Estimates, from a fitted model

# ML-estimated fundamental gap [electronvolts]; ML-estimated enthalpy of formation from the elements [eV/atom]; ML-estimated linear thermal expansion coefficient [10⁻⁶/K]; ML-estimated thermal conductivity κ [W/m·K]
YSb0.8Ge0.2Pt | 0.19 -1.2 10.3 1.83
CsP0.97As0.03PbS4 | 2.55 -0.77 23.4 0.57
GaP0.95Sb0.05 | 2.10 -0.49 5.1 34.1
NiSO3 | 3.79 -1.3 13.5 5.1
In3GaS6 | 2.55 -0.8 10.6 1.39
O6 Sb1 V2 Y1 | 0.95 -2.6 10.7 3.08
HfS1.9Te0.1 | 1.47 -1.7 11.2 4.45
Zn0.54Cd0.46Te | 1.87 -0.54 7.2 2.72
Ag4 Ge1 P4 Se12 | 1.78 -0.19 16.5 0.61
YBS6Mo | 2.03 -1.0 12.1 2.27
Fe0.2Al3.8C3 | 2.08 -0.29 7.9 12.5
B8 Ca12 O58 Zr17 | 5.26 -3.5 7.0 2.34
Bi2 Cs3 Se9 Yb3 | 1.18 -1.4 18.6 0.64
Sr1.74ZnMg0.26MoO6 | 2.75 -2.6 11.7 2.55
As1 Se3 Y1 (P-31m) | 1.23 -1.1 13.5 1.28
P42/mnm Sn0.98Cu0.02O2 | 3.77 -2.0 3.9 79